These calculated values have been blurred a little, so none is exact

We ran approximate HSE06 on Ge on Si's site next to P on Si's site in beta-Si3N4 in P63/m (remark: Ge_Si–P_Si(-5) has rearranged away from the named sites; some electrons of Ge_Si–P_Si(-5) may be the host's own; Ge_Si–P_Si(-5) may not be converged; some electrons of P_Si(-3) may be the host's own) and found that its binding energy (positive if they attract) (Fermi level at the conduction band's bottom) is -1.56 eV. We ran approximate HSE06 on substitutional In on the Sn site in the first coordination shell of N on the O sublattice in romarchite (SnO) and found that its complex binding energy, In_Sn(-1) + N_O(-1) + h⁺ → In_Sn–N_O(-1) is -0.09 eV. We ran approximate HSE06 on the interstitial Pt atom carrying total charge +2 in monoclinic ZrO2 and found that its diffusion barrier (along [1 0 1]) is 3.81 eV. When a H atom at an interstitial site beside a Ti atom occupying a Hf site in monoclinic HfO2 is calculated with approximate HSE06, the binding energy (positive if they attract) (Ti_Hf(-2) + H_i(-1) → Ti_Hf–H_i(-3)) is 0.12 eV. We ran approximate HSE06 on a single C atom replacing N in the first coordination shell of O on the N sublattice in w-AlN and found that its binding energy, neutral complex from neutral partners is 4 eV. We ran approximate HSE06 on Sn at a site normally held by Ga with the Mg-on-Zn substitution as its nearest neighbour in crystalline InGaZnO4, with Ga and Zn ordered in rows and found that its reaction energy gain for Mg_Zn(0) + Sn_Ga(+1) → Mg_Zn–Sn_Ga(+1) is 0 eV. We ran approximate HSE06 on the nearest-neighbour configuration of a vacancy left by a missing Ga atom and the B-on-Ga substitution in wurtzite GaN in P63mc (remark: B_Ga–v_Ga can rearrange into a lower defect) and found that its energy gain upon B_Ga(0) + v_Ga(0) → B_Ga–v_Ga(0) is 0.16 eV. We ran approximate HSE06 on the nearest-neighbour configuration of B occupying one C site and the C vacancy in diamond (C) and found that its 0/-1 charge-state transition energy above the VBM is 2.1 eV. When a nearest-neighbor pair of substitutional rhenium on the molybdenum sublattice and chlorine in place of one sulfur atom in molybdenite (MoS2) in P63/mmc is calculated with approximate HSE06 (remark: at or just beyond a band edge in HSE06), the position of the 0/-1 level above the VBM is 1.59 eV. When a complex of substitutional O on the N site and C on the N sublattice at nearest-neighbour separation in zinc-blende BN is calculated with approximate HSE06, the distance of the +1/0 level below the conduction band is 5.19 eV. When the Be_Ga-Cl_O pair in beta-Ga2O3 is calculated with approximate HSE06, the pair binding energy at total charge 0 is 1.36 eV. When Ar atom at an interstitial site with charge 0 in bixbyite Sc2O3 is calculated with approximate r2SCAN, the long-range migration barrier (in all three dimensions) is 2.81 eV. When the 1NN complex of the Mg_Al substitutional defect with the Al monovacancy in sapphire (Al2O3) is calculated with approximate HSE06 (remark: Mg_Al–v_Al can rearrange into a lower defect; v_Al can rearrange into a lower defect), the binding energy for Mg_Al(-1) + v_Al(-2) → Mg_Al–v_Al(-3) is -0.51 eV. We ran approximate HSE06 on a vacancy of Cd next to interstitial H in zinc-blende CdTe in F-43m and found that its binding energy in the neutral charge state is 1.63 eV. When F on interstitial sites with charge -1 in ZnSe in F-43m (zinc-blende) is calculated with approximate r2SCAN, the energy barrier for diffusion (excluding formation) (in all three dimensions) is 1.47 eV. We ran approximate HSE06 on the F interstitial directly beside Ga at a site normally held by In in cubic In2O3 (remark: Ga_In–F_i(+2) can rearrange into a lower defect; Ga_In–F_i can rearrange into a lower defect; F_i(+1) can rearrange into a lower defect; F_i can rearrange into a lower defect) and found that its binding energy for Ga_In(+1) + F_i(+1) → Ga_In–F_i(+2) is 0.31 eV. We ran approximate HSE06 on a complex of the O vacancy and a vacant O site in rutile TiO2 in P42/mnm (remark: sensitive to the host's soft mode; v_O–v_O(+4) may not be converged) and found that its +4/0 level relative to the VBM is 3.14 eV. We ran approximate HSE06 on C on O's site next to Zr on Si's site in α-quartz SiO2 (remark: C_O–Zr_Si(-1) has rearranged away from the named sites) and found that its E_C − ε(0/-1) is 3.93 eV. We ran approximate r2SCAN on diffusing Ag interstitials [+1] in AlAs (zinc-blende) and found that its rate-limiting migration barrier (in all three dimensions) is 0.16 eV. When Si on Hf's site next to Y on Hf's site in zircon-type HfSiO4 is calculated with approximate HSE06, the defect-pair binding energy for Si_Hf(+1) + Y_Hf(-1) → Si_Hf–Y_Hf(0) is 0.55 eV. When interstitial H atoms in charge state +1 in WSe2 in P63/mmc (bulk 2H) is calculated with approximate HSE06, the migration barrier (within the (0 0 1) plane) is 0.78 eV. We ran approximate HSE06 on S on O's site next to a vacancy of O in wurtzite ZnO in P63mc and found that its neutral complex dissociation energy is -0.02 eV. We ran approximate HSE06 on Mg occupying one Hf site immediately neighbouring N occupying one O site in HfZrO4 in Pc (an ordered alloy) (remark: the host may rearrange around Mg_Hf–N_O(0); the host may rearrange around Mg_Hf(0)) and found that its binding energy (positive if they attract) (between neutral defects) is 2.74 eV. We ran approximate HSE06 on Ga on As's site next to In on Ga's site in zinc-blende GaAs and found that its charge-neutral pair binding energy is -0.06 eV.